ML estimates

When Zr on the Cd site in AgCd2AlTe4 (I-42m) is calculated with ML-r2SCAN+rVV10 with HSE06 band edges (remark: further charges may be stable), the trap level Et − Ev (-/0) is 1.89 eV. We ran ML-HSE06 on C on the As site in CdAlAsSe (R3m) (remark: further charges may be stable) and found that its trap level Et − Ev (-/0) is 0.05 eV. We ran ML-r2SCAN+rVV10 with HSE06 band edges on Na on Mg's site in BaMg2P2 (P-3m1) (remark: further charges may be stable) and found that its trap level Et − Ev (-/0) is 0.17 eV. When P on the S site in Ni2ZnGeS4 (P222_1) is calculated with ML-DD-RSH-CAM (remark: further charges may be stable), the trap level Et − Ev (-/0) is 0.87 eV. We ran ML-HSE06 on Al on Mn's site in Mg3MnN3 (P63/mmc) (remark: further charges may be stable) and found that its trap level Et − Ev (-/0) is 0.63 eV. We ran ML-HSE06 on a Te-site vacancy in B6TeO12 (R-3) (remark: further charges may be stable) and found that its trap level Et − Ev (-/0) is 2.56 eV. We ran ML-DD-RSH-CAM on Ni on the Sr site in SrAs2O6 (C2/c) (remark: further charges may be stable) and found that its trap level Et − Ev (-/0) is 5.53 eV. When P on the Se site in Na2CdSnSe4 (I-4) is calculated with ML-r2SCAN+rVV10 with HSE06 band edges (remark: further charges may be stable), the trap level Et − Ev (-/0) is 1.29 eV.